Estimated by a model fitted to DFT

According to ML-predicted DFT-HSE06, the Sc-Se pair (Sc_Si–Se_C) in 4H-silicon carbide (remark: shallow levels aren't counted) has a (0/-1) acceptor level above the valence band of 3.09 eV.
At the surrogate DFT-HSE06 level, the Be-Re pair (Be_Al–Re_Al) in wurtzite aluminum nitride (P6₃mc) (remark: shallow levels aren't counted) shows a (+2/+1) double donor level above the valence band of 0.84 eV.